At the ML-r2SCAN meta-GGA level, Zr₆RhCo₂ in P6̄2m, no. 189 shows a mean interband ε2 from 800 to 2500 nm of 51.

According to ML-r2SCAN meta-GGA, CeNi₂Ge₂ in I4/mmm, no. 139 has a permittivity at 633 nm (ε1) of 0.

At the ML-r2SCAN+rVV10 level, amorphous Sn77Al16S7 oxide (remark: a learned potential made the glass) shows a mean bond length of 2.01 Å.

At the ML-r2SCAN shifted to the HSE06 gap level, Sr2Si in Pmmm shows a Abbe number of 7.